Surrogate-model predictions

4H-SiC in P63mc, Cl on Si's site next to Cl on Si's site / surrogate HSE06 (remark: shallow levels aren't counted) / (4+/3+) transition level below the conduction band: 2.61 eV
cubic gallium arsenide, nitrogen replacing arsenic paired with niobium replacing gallium / ML-predicted HSE06 (remark: shallow levels aren't counted) / (2+/+) double donor level below the conduction band: 1.22 eV
wurtzite GaN in P63mc, In on Ga's site next to a vacancy of N / ML-estimated HSE06 (remark: shallow levels aren't counted) / (2+/+) double donor level below the conduction band: 2.99 eV
monoclinic hafnium oxide in P21/c, tungsten replacing hafnium paired with tungsten replacing hafnium / estimated HSE06 (remark: shallow levels aren't counted) / (+/0) donor level below the conduction band: 2.12 eV